Estimates from a network trained on simulations for real and hypothetical materials (not calculations):

According to ML-r2SCAN meta-GGA, amorphous Co-B-Ga-Ni (26 at.% B, 20 at.% Ga and 5 at.% Ni, balance Co) (remark: a learned potential made the glass) has a density of 8.0 g/cm³.
According to ML-r2SCAN+rVV10, amorphous Te-Se-Ge (37 at.% Se and 21 at.% Ge, balance Te) (remark: a learned potential made the glass) has a density of 4.9 g/cm³.
According to ML-r2SCAN+rVV10, amorphous B61Si18Ti15Al6 oxide (remark: a learned potential made the glass) has a density of 2.2 g/cm³.
At the ML-r2SCAN+rVV10 level, amorphous Te41Ga28Se31 (remark: a learned potential made the glass) shows a density of 5.1 g/cm³.
At the ML-r2SCAN+rVV10 level, amorphous Ge-As-S (35 at.% As and 10 at.% S, balance Ge) (remark: a learned potential made the glass) shows a density of 4.9 g/cm³.
At the ML-r2SCAN+rVV10 level, amorphous indium silicon oxide (In0.92Si0.08O1.54) (remark: a learned potential made the glass) shows a density of 6.6 g/cm³.
At the ML-r2SCAN+rVV10 level, amorphous tantalum lead bismuth oxide (Pb/(Ta+Pb+Bi) = 0.32, Bi/(Ta+Pb+Bi) = 0.26) (remark: a learned potential made the glass) shows a density of 8.2 g/cm³.
At the ML-r2SCAN+rVV10 level, amorphous tin tungsten zinc oxide (W/(Sn+W+Zn) = 0.39, Zn/(Sn+W+Zn) = 0.14) (remark: a learned potential made the glass) shows a density of 6.3 g/cm³.
According to ML-r2SCAN+rVV10, amorphous Si-doped ZrO2 (15 cation % Si) (remark: a learned potential made the glass) has a density of 5.1 g/cm³.
At the ML-r2SCAN+rVV10 level, amorphous ZrHfLaBON (29.7 at.% Zr, 3 at.% Hf, 2.6 at.% La, 1.9 at.% B, 44.6 at.% O and 18.2 at.% N) (remark: a learned potential made the glass) shows a density of 5.9 g/cm³.
At the ML-r2SCAN+rVV10 level, amorphous Zn53Ge30Ni17 oxide (remark: a learned potential made the glass) shows a density of 5.1 g/cm³.
At the ML-r2SCAN+rVV10 level, amorphous zirconium silicon niobium oxide (Si/(Zr+Si+Nb) = 0.37, Nb/(Zr+Si+Nb) = 0.12) (remark: a learned potential made the glass) shows a density of 4.1 g/cm³.